Machine-learning estimates, not calculations

Task: estimate the estimated r2SCAN+rVV10 result for the orthorhombic Ta3S2(010)/orthorhombic Y3Ge5(011) interface.
Answer: work of separation 0.83 J/m²

Task: estimate the estimated r2SCAN+rVV10 result for In(101) on KCl(110) (rock salt structure) (remark: this method failed a lab check: a work of adhesion's change between two substrates).
Answer: work of separation 0.34 J/m²

Q: What does estimated r2SCAN+rVV10 give for the tetragonal CoSn2(101)/cubic MgAg(111) interface?
A: The work of separation is 1.68 J/m².

Task: estimate the estimated r2SCAN+rVV10 result for the cubic PtSn2(111)/cubic Mg2Ge(111) interface (remark: this method failed a lab check: work of separation).
Answer: work of separation 1.51 J/m²

Q: What does estimated r2SCAN+rVV10 give for the body-centered tetragonal In(110)/α-Ge3N4(10-10) interface (remark: this method failed a lab check: work of separation)?
A: The work of separation is 2.1 J/m².

Q: What does estimated r2SCAN+rVV10 give for Pnnm CaBr2(010) on R-3m CdCN2(01-12)?
A: The work of separation is 0.42 J/m².

Q: What does estimated r2SCAN+rVV10 give for Fm-3m Pd(100) on I4/mmm In(001)?
A: The work of separation is 3.47 J/m².

Task: estimate the estimated r2SCAN+rVV10 result for the tetragonal MoO2(101)/α-Al(100) interface.
Answer: work of separation 2.3 J/m²

Q: What does estimated r2SCAN+rVV10 give for the fcc Pb(111)/cubic TaC(100) interface?
A: The work of separation is 1.12 J/m².

Task: estimate the estimated r2SCAN+rVV10 result for W(110) on MgTiO3(0001) (ilmenite structure) (remark: this method failed a lab check: a work of adhesion's change between two substrates).
Answer: work of separation 1.37 J/m²

Q: What does estimated r2SCAN+rVV10 give for Rh(111) on top of InTaO4(−111) (wolframite type) (remark: this method failed a lab check: a work of adhesion's change between two substrates)?
A: The work of separation is 1.47 J/m².

Q: What does estimated r2SCAN+rVV10 give for the orthorhombic YGe3(021)/cubic Cs2PtCl6(111) interface (remark: this method failed a lab check: work of separation)?
A: The work of separation is 0.36 J/m².

Q: What does estimated r2SCAN+rVV10 give for P63/mmc Dy(10-10) on P4/mmm TiAl(101)?
A: The work of separation is 2.52 J/m².

Task: estimate the estimated r2SCAN+rVV10 result for the hexagonal MnBi(10-10)/hexagonal NbSi2(0001) interface.
Answer: work of separation 1.72 J/m²

Task: estimate the estimated r2SCAN+rVV10 result for the L12 CuAu3(111)/palmierite-type Sr3V2O8(0001) interface (remark: this method failed a lab check: work of separation).
Answer: work of separation 0.61 J/m²

Task: estimate the estimated r2SCAN+rVV10 result for Cd(0001) on Si-ended V3Si(111) (A15 structure) (remark: this method has passed no lab check, and failed one on pairs that react).
Answer: work of separation 1.79 J/m²

Q: What does estimated r2SCAN+rVV10 give for Pnma NiSi(111) on P63/mmc Pt2B(0001)?
A: The work of separation is 3.91 J/m².

Task: estimate the estimated r2SCAN+rVV10 result for the cubic TiN(100)/tetragonal MoSi2(101) interface.
Answer: work of separation 1.71 J/m²

Q: What does estimated r2SCAN+rVV10 give for the cubic Li2S(110)/orthorhombic ZrGeTe4(010) interface?
A: The work of separation is 0.28 J/m².

Task: estimate the estimated r2SCAN+rVV10 result for the rhombohedral PtTe(0001)/orthorhombic Sr3GeO(100) interface (remark: this method failed a lab check: work of separation).
Answer: work of separation 1.14 J/m²

Task: estimate the estimated r2SCAN+rVV10 result for the tetragonal ZrH2(101)/hexagonal NiSb(10-11) interface.
Answer: work of separation 2.21 J/m²

Task: estimate the estimated r2SCAN+rVV10 result for the half-Heusler LiAlGe(110)/orthorhombic Si2CN4(100) interface.
Answer: work of separation 1.31 J/m²

Task: estimate the estimated r2SCAN+rVV10 result for Fm-3m Au(100) on Fm-3m Rb2PtCl6(111) (remark: this method failed a lab check: work of separation).
Answer: work of separation 0.47 J/m²

Q: What does estimated r2SCAN+rVV10 give for the rhombohedral CaCN2(11-20)/orthorhombic CaZrO3(010) interface?
A: The work of separation is 1.01 J/m².

Q: What does estimated r2SCAN+rVV10 give for the cubic MgAu(111)/tetragonal Ta2B(101) interface?
A: The work of separation is 2.91 J/m².

Q: What does estimated r2SCAN+rVV10 give for the orthorhombic RuGa2(010)/trigonal MgI2(0001) interface?
A: The work of separation is 0.27 J/m².

Q: What does estimated r2SCAN+rVV10 give for Fm-3m HfB12(111) on P63/mmc Os(0001)?
A: The work of separation is 6.48 J/m².

Q: What does estimated r2SCAN+rVV10 give for the tetragonal Nb3B2(111)/TiSi2(001) (Cmcm) interface?
A: The work of separation is 4.2 J/m².

Q: What does estimated r2SCAN+rVV10 give for the L12 VIr3(111)/monoclinic TaTe2(20-1) interface?
A: The work of separation is 1.62 J/m².

Q: What does estimated r2SCAN+rVV10 give for the Td-WTe2(001)/monoclinic V2O5(001) interface (remark: this method failed a lab check: work of separation)?
A: The work of separation is 0.34 J/m².

Q: What does estimated r2SCAN+rVV10 give for the orthorhombic Pt3Ge2(101)/cubic ZrRu(100) interface?
A: The work of separation is 4.2 J/m².

Q: What does estimated r2SCAN+rVV10 give for the cubic Laves phase PrPt2(110)/C15 MgCu2(110) interface?
A: The work of separation is 3.11 J/m².